ML-estimated Young's modulus of Lu0.5Gd0.5 at 300 K: 58 GPa